Rh(Cr) alloy at 900 K by ML-DFT (r2SCAN) -> free energy of grain boundary segregation -0.11 eV
GaN(000-1) with an YIr$_2$ overlayer by ML-r2SCAN with HSE06 band edges (remark: this method failed a lab check) -> φ$_{Bn}$ 0.29 eV
Ca6HfO8 (Fm-3m), at 300 K by ML-DFT (r2SCAN) -> isotopically pure lattice thermal conductivity 7.8 W/m·K
amorphous Zr–B–O–N (31.7 at.% Zr, 3.9 at.% B, 54.7 at.% O and 9.7 at.% N) by ML-r2SCAN with HSE06's shift (remark: a learned potential made the glass; this method failed a lab check) -> predicted E$_{Tauc}$ 3.87 eV